Estimates, from a fitted model

For each compound: ML-estimated hardness [GPa]; ML-estimated Debye θ [K]; ML-estimated formation enthalpy [eV/at.]
ErSb2: 2.52 220 -0.79
Lu0.9Sm0.1PO4: 7.8 480 -3.39
praseodymium tungsten carbide (PrWC2): 12.9 370 -0.34
Rb9Be2Sb3Se2S9: 1.11 170 -1.13
Y7Pd3 intermetallic: 2.42 200 -0.62
InAu: 1.39 160 -0.25
scandium germanide (ScGe3): 2.53 370 -0.48
K3Mn2Fe4Te2Se4: 1.92 190 -0.72
ordered Ba0.5Sr0.5: 0.394 120 -0.04
Ca3.73Er0.27Bi3: 1.57 180 -0.96
zirconium yttrium oxide (Zr0.89Y0.11O1.971): 14.0 550 -3.78
LuGa2Pd2 intermetallic: 4.39 210 -0.83
lanthanum praseodymium carbide (LaPr2C3): 5.3 280 -0.42
sodium silver aluminum fluoride (Na2.94Ag0.06AlF6): 3.28 460 -3.38
VBaO2.87Se0.13: 8.1 400 -2.89
As2Ca2CdCoSb: 3.58 250 -0.75
tantalum niobium silicide (Ta4.36Nb0.64Si3): 14.9 410 -0.59
tetragonal Gd(OSi)2 (I4/mmm): 8.4 410 -2.14
aluminum tin molybdenum carbide (Al0.77Sn0.23Mo2C): 5.7 390 -0.21
strontium neodymium silver sulfide (SrNdAgS3): 2.26 260 -1.84
manganese vanadium carbide (Mn2VC2): 15.9 640 -0.28
monoclinic tantalum palladium sulfide (Ta2PdS5) (C2/m): 3.09 210 -0.98
BaS4O13: 1.95 270 -1.70
P3ClO4: 1.89 240 -1.53
Si0.91Ge0.09: 9.3 560 -0.05
calcium titanium germanide (Ca6TiGe4): 3.75 310 -0.69
manganese niobium iron silicide (MnNbFeSi): 11.2 580 -0.43
titanium niobium tantalum antimonide (Ti0.7544Nb0.0656Ta0.1Sb1.08): 4.64 310 -0.57
Ca2MgB2S6: 3.21 350 -1.41
hafnium tantalum carbide (Hf0.16Ta0.84C0.94): 20.0 580 -0.81
Ta0.05Ti0.82Nb0.05Al1.08 intermetallic: 4.39 520 -0.41
CaC5.64S0.36: 13.4 540 -0.13